# Learned estimates of DFT results for possibly hypothetical materials (not first-principles results)

We ran ML-r²SCAN on Sr<sub>2</sub>CoInO<sub>3</sub>S in P4/nmm, No. 129 and found that its m<sub>h</sub>* is 1.36 m_e.

When K<sub>3</sub>Li<sub>2</sub>Ga<sub>5</sub>Ni<sub>5</sub>F<sub>30</sub> in Imma, No. 74 is calculated with ML-r2SCAN+U, the m<sub>h</sub>* is 14.1 m_e.